Machine-learning estimates, not calculations

| Formula | Functional | Remark | Result |
|---|---|---|---|
| Fd-3m Bi2Ir2O7(111) on P-3m1 SrZn2P2(0001) | estimated r2SCAN+rVV10 | this method failed a lab check: work of separation | work of separation (WoS) 1.5 J m⁻² |
| Pnma PtSi(011) on P42/mnm CoF2(101) | estimated r2SCAN+rVV10 | this method failed a lab check: work of separation | work of separation (WoS) 1.08 J m⁻² |
| I41/amd WB(001) on P63mc AlN(10-10) | estimated r2SCAN+rVV10 | this method failed a lab check: work of separation | work of separation (WoS) 2.3 J m⁻² |
| Im-3m Mo(111) on I4/mmm ZrAl3(101) | estimated r2SCAN+rVV10 | - | work of separation (WoS) 4.27 J m⁻² |
| Pm-3m TmIn3(110) on Im-3 IrSb3(110) | estimated r2SCAN+rVV10 | this method failed a lab check: work of separation | work of separation (WoS) 2.13 J m⁻² |
| Fm3̄m BaF₂ (111)/Fm3̄m NaCl (100) interface | estimated r2SCAN+rVV10 | - | work of separation (WoS) 0.44 J m⁻² |
| MoSi-terminated Mo₃Si (001) (A15 type) covered by Fe (110) | estimated r2SCAN+rVV10 | this method has passed no lab check, and failed one on pairs that react | interfacial cleavage energy 4.52 J m⁻² |
| P4₂/nmc ZrO₂ (100)/Pnnm PtO₂ (100) interface | estimated r2SCAN+rVV10 | - | work of separation (WoS) 1.86 J m⁻² |
| Fm3̄m HoS (100)/P3̄1c Ti₃O (101̄0) interface | estimated r2SCAN+rVV10 | - | work of separation (WoS) 2.12 J m⁻² |
| P6₃/mmc Tc (101̄0)/Fm3̄m Rb₂PtCl₆ (110) interface | estimated r2SCAN+rVV10 | this method failed a lab check: work of separation | work of separation (WoS) 1.1 J m⁻² |
| Fm3̄m La (100)/P4/mbm YB₄ (001) interface | estimated r2SCAN+rVV10 | - | work of separation (WoS) 5.07 J m⁻² |
| I4/mmm TaNi2(112) on P63/mmc La(0001) | estimated r2SCAN+rVV10 | - | work of separation (WoS) 3.52 J m⁻² |
| P6/mmm SrPd5(11-21) on Pm-3n Nb3Pt(110) | estimated r2SCAN+rVV10 | - | work of separation (WoS) 4.1 J m⁻² |
| I4/mcm W5Si3(100) on Fm-3m Ni(100) | estimated r2SCAN+rVV10 | - | work of separation (WoS) 3.39 J m⁻² |
| P3̄m1 CaZn₂As₂ (101̄1)/Fm3̄m Na₂Se (111) interface | estimated r2SCAN+rVV10 | - | work of separation (WoS) 0.45 J m⁻² |
| Pm3̄n V₃Sb (111)/Cmce Ga (001) interface | estimated r2SCAN+rVV10 | - | work of separation (WoS) 3.21 J m⁻² |
| I-42d CuAlSe2(110) on P21/m PbTi3O7(001) | estimated r2SCAN+rVV10 | - | work of separation (WoS) 0.86 J m⁻² |
| I4₁/amd TiO₂ (112)/Fm3̄m YN (100) interface | estimated r2SCAN+rVV10 | - | work of separation (WoS) 0.87 J m⁻² |
| Cmcm ScSi(010) on R3c BiAlO3(11-20) | estimated r2SCAN+rVV10 | this method failed a lab check: work of separation | work of separation (WoS) 2.76 J m⁻² |
| Immm V3B4(001) on P4/nmm InBi(001) | estimated r2SCAN+rVV10 | - | work of separation (WoS) 2.36 J m⁻² |
| Fd3̄m LaRh₂ (111)/Pm3̄m PrHg (111) interface | estimated r2SCAN+rVV10 | - | work of separation (WoS) 3.19 J m⁻² |
| Pm3̄m ErMg (100)/I4₁/amd Mo₂N (001) interface | estimated r2SCAN+rVV10 | - | work of separation (WoS) 3.12 J m⁻² |
| Fd3̄m LiZn (111)/Fd3̄m C (111) interface | estimated r2SCAN+rVV10 | this method failed a lab check: work of separation | work of separation (WoS) 3.04 J m⁻² |
| P6/mmm SrAg5(0001) on Imma BaAg2(011) | estimated r2SCAN+rVV10 | - | work of separation (WoS) 1.34 J m⁻² |